Estimates, from a fitted model

For each compound: ML-estimated band gap [electron-volts]; ML-estimated shear modulus [GPa]; ML-estimated highest phonon frequency [THz]; ML-estimated high-frequency dielectric constant; ML-estimated volume per atom [Å³]
Bi4CuHo2O10 [P21/c]: 1.9 41.1 20 5.3 14.82
TiLaNaO4: 4.1 58 24 4.2 13.17
ZrS0.6Se1.4: 1.2 24.7 9.2 9 24.4
Al0.28In0.036C0.004Ga0.68N [P63mc]: 3.8 111 23 4.8 11.33
Au0.7B0.3N: 1.7 27.4 45 7.9 14.07
Cd0.76Mg0.24Te: 1.9 13.4 7.5 6.5 33.3
YBi1.37Sb0.63ClO4: 2.2 37.9 17 5.3 16.35
TlOs0.01Fe0.99Te2: 0.22 12.7 6.6 15 28.5
RbPSe2: 2.0 7.7 13 4.8 31.3
PbAgSbSe3: 0.76 15.7 5.5 16 26.1
Hg3Ag2Sn2Se8: 0.9 13.8 6.8 10 27.6
Mg2Si0.49Ge0.51O4 [Pnma]: 6.9 79 28 2.8 10.46
SiCl0.74Br0.26: 2.1 9.3 17 5.0 26.0
CdIn0.99Ga0.01AsSe: 0.8 21.4 6.7 9 28.0
Zn2GeSe4: 2.1 24.8 8.2 6.9 23.8
LiCoW2O8: 2.4 59 28 4.9 10.77
DyIn3Se6: 1.1 21.1 6.6 9 26.0
Pr2Ba3B4O12: 5.4 35.8 38 3.3 13.86
Cu2.06Zn1.02Ge0.57Si0.369Sb0.041S4: 2.3 34.0 15 6.6 18.63
SnCsAsS5: 2.3 10.6 13 4.9 28.5
Ta2NaB3S10: 2.1 16.6 27 6.0 20.7
Ba2Sb2Se3O2 [P21/c]: 1.8 19.0 18 8 26.3
Cs0.06K0.94F: 10.4 15.6 6.2 1.9 19.82
Ba2SeO: 3.2 21.5 9.9 4.4 28.5